Surrogate-model predictions

{"compound": "germanium", "system": "Te on Ge's site next to interstitial Mn", "method": "ML-estimated HSE06", "binding energy for E_F pinned at the conduction band's bottom [eV]": 0.48}
{"compound": "HfSiO4", "space_group": "I41/amd", "system": "nearest-neighbor pair of P in place of one Si atom and a C atom occupying an O site", "method": "ML-predicted HSE06", "binding energy (positive if they attract) (between neutral defects) [eV]": 4.63}
{"compound": "wurtzite GaN", "system": "Ga vacancy beside Y in place of one Ga atom", "method": "surrogate HSE06", "pair binding energy (Y_Ga(0) + v_Ga(-1) → Y_Ga–v_Ga(-1)) [eV]": 0.53}
{"compound": "InGaZnO4", "space_group": "P2/m", "system": "Si substituting for O beside substitutional Sb on the Ga sublattice, an ordered alloy", "method": "estimated HSE06", "binding energy in the neutral charge state [eV]": 3.21}